# ML estimates for possibly hypothetical materials (not calculations)

At the ML-r²SCAN level, Mg₃SnGe₃Au₆ [#12] shows a bulk modulus K of 87 GPa.